Surrogate-model predictions

[ML-estimated r2SCAN+rVV10] monoclinic HfS3(001) covered by orthorhombic TiSi(210) (remark: this method failed a lab check: work of separation): work of interfacial separation = 1 J/m^2
[ML-estimated r2SCAN+rVV10] Cmcm Pd3Te2(110) on C2/m BiS2(10-1) (remark: this method failed a lab check: work of separation): work of interfacial separation = 1.11 J/m^2
[ML-estimated r2SCAN+rVV10] tetragonal Bi2O2Se(101) covered by orthorhombic MgGeN2(010): work of interfacial separation = 0.77 J/m^2
[ML-estimated r2SCAN+rVV10] Im-3m W(110) on I41/amd ZrSiO4(110) (remark: this method failed a lab check: work of separation): work of interfacial separation = 1.46 J/m^2
[ML-estimated r2SCAN+rVV10] cubic ZnTe(110) covered by cubic Th(111) (remark: this method failed a lab check: work of separation): work of interfacial separation = 1.49 J/m^2
[ML-estimated r2SCAN+rVV10] R-3m Sr3V2O8(01-12) on Fm-3m LiBr(100): work of interfacial separation = 0.66 J/m^2
[ML-estimated r2SCAN+rVV10] hexagonal Sr(10-10) covered by cubic Al(100): work of interfacial separation = 1.5 J/m^2
[ML-estimated r2SCAN+rVV10] P63/mmc Os(0001) on P-3m1 PtS2(0001) (remark: this method failed a lab check: work of separation): work of interfacial separation = 1.65 J/m^2